Rough figures, taken from calculations and perturbed at random

| Crystal | Space group | Case | Functional | Remark | Result |
|---|---|---|---|---|---|
| diamond cubic Si | Fd-3m | P on Si's site next to interstitial H | approximate HSE06 | - | binding energy (positive if they attract) (P_Si(+1) + H_i(+1) → P_Si–H_i(+2)) -0.52 eV |
| m-HfO2 | - | substitutional C impurity at the O site paired with a substitutional W impurity at the Hf site (CO–WHf) | approximate HSE06 | C_O–W_Hf can rearrange into a lower defect | binding energy (positive if they attract) (Fermi level at mid-gap) 2.53 eV |
| ordered Hf0.5Zr0.5O2 | No. 7 | substitutional Mg impurity at the Hf site paired with a substitutional N impurity at the O site (MgHf–NO), long-range-ordered alloy | approximate HSE06 | - | binding energy (positive if they attract) (Mg_Hf(-2) + N_O(-1) → Mg_Hf–N_O(-3)) -0.85 eV |
| beta-Ga2O3 | - | substitutional Fe impurity at the Ga site paired with H in an interstitial position (Fe_Ga–H_i) | approximate HSE06 | - | binding energy (positive if they attract) (Fe_Ga(+1) + H_i(+1) → Fe_Ga–H_i(+2)) -0.68 eV |
| alpha-quartz SiO2 | P3221 | Mg on Si's site next to P on Si's site | approximate HSE06 | the host may rearrange around Mg_Si–P_Si(+2); the host may rearrange around Mg_Si(+1); a lower state of Mg_Si(+1) may be missing | binding energy (positive if they attract) (Mg_Si(+1) + P_Si(+1) → Mg_Si–P_Si(+2)) 0.65 eV |
| diamond (C) | - | N on a lattice site paired with N on a lattice site (NC–NC) | approximate HSE06 | - | binding energy (positive if they attract) (N_C(0) + N_C(+1) → N_C–N_C(+1)) 2.03 eV |
| 4H-SiC | No. 186 | substitutional Be impurity at the Si site paired with a substitutional Ge impurity at the Si site (BeSi–GeSi) | approximate HSE06 | - | binding energy (positive if they attract) (between neutral defects) 0.1 eV |
| monoclinic ZrO2 | - | substitutional N impurity at the O site paired with a substitutional Nb impurity at the Zr site (NO–NbZr) | approximate HSE06 | - | binding energy (positive if they attract) (N_O(-1) + Nb_Zr(-1) → N_O–Nb_Zr(-2)) -0.18 eV |